Surrogate-model predictions

Task: estimate the ML-predicted HSE06 result for the Re-Se pair (ReHf–SeO) in monoclinic hafnium dioxide in P21/c, No. 14 (remark: shallow levels aren't counted).
Answer: (+1/+2) CTL above the VBM 2.5 eV